{"compound": "amorphous Hf59Al25Zr16 oxide", "method": "ML-r2SCAN+rVV10", "remark": "a learned potential made the glass", "density [g/cm³]": 7.62}
{"compound": "glassy zirconium-lanthanum-boron (66 at.% Zr, 15 at.% La and 19 at.% B)", "method": "ML-r²SCAN", "remark": "a learned potential made the glass", "density [g/cm³]": 6.26}
{"compound": "amorphous Sb13Si14As39S34", "method": "ML-r2SCAN+rVV10", "remark": "a learned potential made the glass", "density [g/cm³]": 3.64}
{"compound": "Te-La-Pb-O glass (cation ratio Te:La:Pb = 45:36:19)", "method": "ML-r2SCAN+rVV10", "remark": "a learned potential made the glass", "density [g/cm³]": 6.14}